ML estimates for materials that may not exist:

compound; method; remark; work of separation W_sep [J/m^2]
rhombohedral SnSb₂Te₄(0001) with a CsCl-type TmTl(100) overlayer, lattice match 2; ML-r2SCAN+rVV10; this method failed a lab check; 2.49